crystal; space group; case; functional; result
CaSnN2; R-3m; at 300 K; ML-r2SCAN meta-GGA; isotopically pure κ_ph 17 W m-1 K-1
monoclinic BiCl3; C2/m, monoclinic; absolute temperature 300 K; ML-r2SCAN+U+rVV10; isotopically pure κ_ph 0.8 W m-1 K-1
monoclinic Hf5Tb7Ba11Cs7S37; C2/c, monoclinic; absolute temperature 300 K; ML-r2SCAN+rVV10; isotopically pure κ_ph 1.0 W m-1 K-1
triclinic Ga10Sc2MgAs6Se10; P1, triclinic; temperature: 300; ML-r2SCAN+rVV10; average lattice thermal conductivity κ_L at 300 K without isotope scattering (Boltzmann transport equation, r2SCAN) 6 W m-1 K-1
rhombohedral Hg2Cd2ZnTe5; R-3m, rhombohedral; absolute temperature 300 K; ML-r2SCAN meta-GGA; isotopically pure κ_ph 0.6 W m-1 K-1
orthorhombic AuCs3Ge4; Pmmn, orthorhombic; temperature: 300; ML-r2SCAN meta-GGA; average lattice thermal conductivity κ_L at 300 K without isotope scattering (Boltzmann transport equation, r2SCAN) 0.4 W m-1 K-1
C12H4N2S2; P-1; at 300 K; ML-r2SCAN meta-GGA; isotopically pure κ_ph 3.2 W m-1 K-1
tetragonal InYSr3S6; P-42m, tetragonal; absolute temperature 300 K; ML-r2SCAN+rVV10; isotopically pure κ_ph 1.9 W m-1 K-1
trigonal Ga9Sb7Se9; P3, trigonal; temperature: 300; ML-r2SCAN+rVV10; average lattice thermal conductivity κ_L at 300 K without isotope scattering (Boltzmann transport equation, r2SCAN) 5 W m-1 K-1
monoclinic VO5P; Cc, monoclinic; -; ML-r2SCAN meta-GGA; average lattice thermal conductivity κ_L at 300 K without isotope scattering (Boltzmann transport equation, r2SCAN) 5 W m-1 K-1
tetragonal AlAgGeO4; I-4, tetragonal; temperature: 300; ML-r2SCAN meta-GGA; average lattice thermal conductivity κ_L at 300 K without isotope scattering (Boltzmann transport equation, r2SCAN) 3.2 W m-1 K-1
triclinic NiV2O10S2; P-1, triclinic; absolute temperature 300 K; ML-r2SCAN+U; isotopically pure κ_ph 4 W m-1 K-1